Learned estimates of DFT results (not simulated directly)

Crystal	Space group	Method	Cohesion energy [eV atom⁻¹]
La3Mg5In9Pd12Pt3	R3m	ML-r2SCAN	4.1
Pb2 Se12 Si3	No. 4	ML-r2SCAN	3.4
Ag2 O5 P1 Sc1	No. 5	ML-r2SCAN+rVV10	5.3
Al2 Te5	No. 58	ML-r2SCAN+rVV10	3.2